Machine-learning estimates, not calculations

With surrogate r2SCAN+rVV10, we obtain for a tetragonal Zr3Si(110)/Cu3Au-type VIr3(100) junction a separation work of 5.72 J/m^2. With surrogate r2SCAN+rVV10, we obtain for a monoclinic Co2Al9(101)/tetragonal CuInS2(101) junction (remark: this method failed a lab check: work of separation) a separation work of 1.7 J/m^2. Calculations on a zircon-type ZrSiO4(110)/anti-Ruddlesden-Popper Na4OI2(001) junction with surrogate r2SCAN+rVV10 yield a separation work of 0.37 J/m^2. Calculations on an orthorhombic PtGe2(101)/tetragonal LaOF(001) junction with surrogate r2SCAN+rVV10 (remark: this method failed a lab check: work of separation) yield a separation work of 0.74 J/m^2. With surrogate r2SCAN+rVV10, we obtain for a hexagonal YSi2(11-20)/cubic ScAl3(100) junction a separation work of 1.7 J/m^2. With surrogate r2SCAN+rVV10, we obtain for a cubic Cs2PtCl6(111)/hexagonal InN(0001)B junction a separation work of 0.71 J/m^2. With surrogate r2SCAN+rVV10, we obtain for a cubic LaPb3(110)/cubic LaSn3(110) junction a separation work of 1.73 J/m^2. Calculations on Pm-3m NbRh3(100) on Pmmn Ag3Sn(100) with surrogate r2SCAN+rVV10 yield a separation work of 3.43 J/m^2. With surrogate r2SCAN+rVV10, we obtain for a trigonal La2O3(0001)/cubic BaF2(111) junction a separation work of 0.51 J/m^2. Calculations on Pnnm OsP2(101) on I4mm Pb2ZrTiO6(110) [perovskite (100)] with surrogate r2SCAN+rVV10 yield a separation work of 1.45 J/m^2. With surrogate r2SCAN+rVV10, we obtain for an orthorhombic ScGe2(021)/orthorhombic LaYO3(100) junction (remark: this method failed a lab check: work of separation) a separation work of 1.34 J/m^2. With surrogate r2SCAN+rVV10, we obtain for a β-ZrMo2O8(001)/tetragonal AlGaAs2(100) [zincblende (110)] junction a separation work of 0.98 J/m^2. Calculations on R3m InSe(0001) on P4/nmm PbClF(001) with surrogate r2SCAN+rVV10 yield a separation work of 0.19 J/m^2. With surrogate r2SCAN+rVV10, we obtain for Pm-3m BaNbO3(100) on Pnma BeAl2O4(010) (remark: this method failed a lab check: work of separation) a separation work of 1.45 J/m^2. Calculations on Pnma PtGe(001) on C2/c SrAl4O7(100) with surrogate r2SCAN+rVV10 (remark: this method failed a lab check: work of separation) yield a separation work of 0.68 J/m^2. Calculations on a L21 Co2MnSn(100)/hexagonal Hf(10-11) junction with surrogate r2SCAN+rVV10 yield a separation work of 4.79 J/m^2.